Cr2Na3NpSe6 in C2/m by ML-DFT (r2SCAN) -> hole effective mass 2.67 m0